Surrogate-model predictions

SrHg(110)/Ga₂AsP(112) [zincblende (110)] interface / surrogate r2SCAN+rVV10 (remark: this method failed a lab check: work of separation) / work of separation (WoS): 1.5 J/m²
HoAs(100)/SiO₂(100) [P4₁2₁2] interface / surrogate r2SCAN+rVV10 (remark: this method failed a lab check: work of separation) / work of separation (WoS): 2 J/m²